Machine-learning estimates, not calculations

We ran ML-predicted HSE06 on the Ga-F pair (Ga(N)–F(i)) in cubic BN and found that its binding energy (positive if they attract) (Fermi level at mid-gap) is 1.46 eV.
When the Mg-Sb pair (MgGe–SbGe) in tetragonal GeO2 is calculated with ML-estimated HSE06, the binding energy (positive if they attract) (Mg_Ge(-2) + Sb_Ge(+1) → Mg_Ge–Sb_Ge(-1)) is 0.93 eV.
We ran ML-estimated HSE06 on the S-Y pair (SO–YHf) in monoclinic HfO2 in P21/c, #14 and found that its binding energy (positive if they attract) (between neutral defects) is 1.61 eV.
When the S-Ni pair (S(Si)–Ni(i)) in 4H-SiC is calculated with estimated HSE06, the binding energy (positive if they attract) (S_Si(+2) + Ni_i(0) → S_Si–Ni_i(+2)) is 0.35 eV.